Estimates for ideal, clean interfaces

According to surrogate r2SCAN+rVV10, Pm-3m HfRu(111) on Ibam Ba2ZnAs2(110) (remark: this method failed a lab check: work of separation) has a work of separation W_sep of 1.6 J/m^2.